Estimates, from a fitted model

For each compound: ML-estimated highest zone-center phonon frequency [cm⁻¹]; ML-estimated Debye temperature [kelvin]; ML-estimated compression modulus [gigapascals]; ML-estimated formation enthalpy per atom [eV/atom]; ML-estimated melting temperature T_m [kelvin]
Cs2HCa(TiN)6 is 920, 425, 111, -1.32, 1881
AgBiCl4 (space group Fd-3m) is 261, 144, 33.0, -0.91, 646
LaAlC is 708, 439, 91, -0.46, 1905
CeCAsO is 1158, 262, 69, -1.61, 1555
Y2SCl4 is 346, 244, 37.8, -2.55, 1055
ErAsO4 is 899, 440, 144, -2.72, 1948
V2Sn4Se9 is 279, 185, 35.6, -0.57, 995
ordered Ba0.5Ca0.5Si2.5Sn0.5O7 is 1110, 544, 118, -3.09, 1777
terbium sesquitelluride is 161, 203, 54, -1.60, 1797
PbSbS(VS4) is 452, 202, 30.0, -0.57, 997
KMnI3 is 185, 121, 14.7, -1.16, 773
Na4ZnTeO6 is 644, 445, 80, -1.79, 1389
orthorhombic aluminium monosulfide (space group Pnnm, no. 58) is 497, 326, 31.7, -1.20, 1361
K3Rb3Pt3C8 is 2076, 214, 35.2, -0.05, 1117
Cs5Nb2Se4Cl9 is 373, 144, 14.7, -1.69, 798
Ca2As2S7 is 454, 274, 35.1, -0.91, 925